A fitted model's guesses for possibly hypothetical materials.

With ML-r2SCAN+SOC, we obtain for K2RbI3 (Immm, orthorhombic) a spin splitting of the conduction band of 0.0 meV.

Calculations on Fe3PdB2 (I212121, orthorhombic) with ML-r²SCAN yield an absorption cross section per unit volume of a small sphere in water from 400 to 700 nm of 15.2 μm²/μm³.

With ML-r²SCAN, we obtain for K3LiP2O6F2 (P-3m1, trigonal) a predicted a_V (lowest direct gap) of -4.35 eV.

Calculations on Si5Pt6Al (Immm, orthorhombic) with ML-r²SCAN yield a reflectivity at 450 nm of 48.4 %.